Estimates for ideal, clean interfaces

According to ML-r2SCAN+rVV10, Fm-3m ErAs(100) on Pm-3m BaNbO3(100) has a W_sep of 2.17 J/m².

At the ML-r2SCAN+rVV10 level, LaTe(100) (Fm-3m) deposited on NdCd(111) (Pm-3m) shows a W_sep of 1.2 J/m².

At the ML-r2SCAN+rVV10 level, MoO2(001) (P42/mnm) deposited on SrNiF6(10-10) (R-3m) (remark: this method failed a lab check: work of separation) shows a W_sep of 2.22 J/m².

According to ML-r2SCAN+rVV10, Hf2Si(101) (I4/mcm) deposited on Ga2Te5(100) (I4/m) (remark: this method failed a lab check: work of separation) has a W_sep of 2.16 J/m².

According to ML-r2SCAN+rVV10, Rh(110) (Fm-3m) deposited on AuZn(100) (Pm-3m) has a W_sep of 4.34 J/m².

According to ML-r2SCAN+rVV10, HfGe2(010) (Cmcm) deposited on Nb3Au(100) (Pm-3n) has a W_sep of 3.95 J/m².

At the ML-r2SCAN+rVV10 level, Pnma GeS(100) on R3c LiNbO3(11-20) shows a W_sep of 0.29 J/m².

At the ML-r2SCAN+rVV10 level, Mo3B2(201) (P4/mbm) deposited on Cu2HgSiTe4(110) (I-42m) (remark: this method failed a lab check: work of separation) shows a W_sep of 2.08 J/m².

According to ML-r2SCAN+rVV10, TiC(100) (Fm-3m) deposited on TmNiSb(100) (F-43m) (remark: this method failed a lab check: work of separation) has a W_sep of 1.97 J/m².

At the ML-r2SCAN+rVV10 level, MoO2(10-1) (P21/c) deposited on RuAs2(010) (Pnnm) (remark: this method failed a lab check: work of separation) shows a W_sep of 0.93 J/m².

At the ML-r2SCAN+rVV10 level, Pm-3m ScRh3(100) on P6/mmm AlB2(10-12) shows a W_sep of 5.08 J/m².

According to ML-r2SCAN+rVV10, Ga2AsP(001) (P-4m2) [zincblende (100)] deposited on LaScO3(001) (Pnma) has a W_sep of 1.23 J/m².

According to ML-r2SCAN+rVV10, CrO2(100) (P42/mnm) deposited on BaAg2(112) (Imma) has a W_sep of 2.13 J/m².

At the ML-r2SCAN+rVV10 level, NbTe2(10-1) (C2/m) deposited on Nb5Te4(110) (I4/m) shows a W_sep of 0.51 J/m².

According to ML-r2SCAN+rVV10, Ag3PS4(100) (Pmn21) deposited on InSb(100) (F-43m) has a W_sep of 0.94 J/m².

According to ML-r2SCAN+rVV10, CaS(100) (Fm-3m) deposited on SrBi2Ta2O9(100) (Cmc21) has a W_sep of 1.14 J/m².